CaCuPt2O6 [Immm]; ML-r2SCAN+U; electron effective mass m*: 3 m₀
Sc6Al3Ru3O20 [I41md]; ML-HSE06; electronic dielectric constant: 5.9
Ac2HPO2 [Pbcm]; ML-r2SCAN+rVV10; electron effective mass m*: 0.6 m₀
BaSi2O5 [P63mc]; ML-r2SCAN; ε_s: 9
AlIrN2 (112) surface [I-42d]; ML-r2SCAN; E_surf: 1.4 J m⁻²
CaSr2F6 [I4/mmm], Ca interstitial; ML-HSE06 (remark: further charges may be stable); (+1/0) charge transition level above the VBM: 8.3 eV
W [Pm-3n], Ga in dilute solid solution; ML-r2SCAN; solution energy relative to the elemental solute: 0.5 eV
KAs(010)/La2TiO5(001) interface; ML-r2SCAN+rVV10 (remark: this method failed a lab check); work of separation (WoS): 0.7 J m⁻²
tetragonal BaTiO3(100)/Cu2ZnGeSe4(101); ML-r2SCAN+rVV10 with HSE06 band edges; valence-band edge of BaTiO3 above that of Cu2ZnGeSe4: -2.0 eV
fcc Co(111)/SiO2(101) (P41212) stack; ML-r2SCAN+rVV10 with HSE06 band edges (remark: this method failed a lab check); n-type Schottky barrier height: 3.2 eV
OPt3Rh2 [P63/mmc]; ML-r2SCAN; ω_p: 5.3 eV
NiGe(001)/CaP(10-10) interface; ML-r2SCAN+rVV10 (remark: this method failed a lab check); work of separation (WoS): 1.8 J m⁻²